Values estimated by a neural network for real and hypothetical materials (not first-principles results).

## (0001)-oriented hexagonal SrCuTi surface [P6$_3$/mmc]
ML-DFT-r2SCAN results
surface energy: 0.5 J/m²